Surrogate-model predictions

| Formula | Theory | Remark | Work of separation [J/m²] |
|---|---|---|---|
| Pm-3m PaIr3(100) on I4/mmm La2O2Te(102) | ML-predicted r²SCAN+rVV10 | this method failed a lab check: work of separation | 1.63 |
| InSb(111)A [F-43m]/B6O(0001) [R-3m] stack | ML-predicted r²SCAN+rVV10 | - | 1.94 |
| TiB(001) [Pnma]/Sb(0001) [R-3m] stack | ML-predicted r²SCAN+rVV10 | - | 1.96 |
| ScAl3(110) [Pm-3m]/Be(10-11) [P6_3/mmc] stack | ML-predicted r²SCAN+rVV10 | - | 2.58 |